Predictions of a model fitted to DFT for real and hypothetical materials (not calculations)

* Ca2CuZn in R3m, No. 160: ML-r2SCAN+rVV10 bulk modulus 28.8 GPa
* NbAl3/Ge(110) metal-semiconductor junction: ML-r2SCAN with HSE06 band edges (remark: this method failed a lab check) electron barrier 0.48 eV
* Ti4V2In3N3 in C2/c, No. 15: ML-PBEsol predicted band gap 0.00 eV
* CaAgYF6 in P42nm: ML-r2SCAN (remark: without LO-TO splitting) highest zone-center phonon frequency 495 cm-1
* Ga0.6875In0.3125As/ZnTe0.375S0.625 heterojunction on a (001) InP substrate: ML-HSE06+SOC (remark: this method failed a lab check) hole barrier from the first layer into the second 0.40 eV
* Ag2VSn in Fm-3m, (100) surface: ML-r2SCAN work function 4.22 eV
* In12Zn7W2 in P-3, (10-13) surface: ML-r2SCAN work function 4.08 eV
* Na2Mg2TiCu2F14 in P-1, No. 2: ML-HSE06 electronic permittivity 2.13
* GaB26As27 in F-43m, No. 216: ML-r2SCAN bulk modulus 138 GPa
* Tc (technetium) in P4132, No. 213, isolated Rh impurity: ML-r2SCAN heat of solution from its element -0.74 eV
* TbCuS2 in P21/c, No. 14, at 300 kelvin: ML-r2SCAN isotopically pure lattice thermal conductivity 1.85 W/(m K)
* a-Sc0.52Al0.48O0.69N0.54: ML-r2SCAN (remark: a learned potential made the glass) static dielectric constant 16.5
* ErPaO4 in P4/mmm, No. 123, fluorine substitutional on oxygen: ML-HSE06 (remark: further charges may be stable; 4f levels left out) transition level above valence band (+1/0) 3.68 eV
* Sc (scandium) in Im-3m, No. 229, isolated As impurity: ML-r2SCAN heat of solution from its element -2.35 eV
* Cr2ReMo8Ru in R3m: ML-r2SCAN plasma frequency 4.59 eV
* Zr (zirconium) in P63/mmc, No. 194, isolated Mn impurity: ML-r2SCAN heat of solution from its element 0.36 eV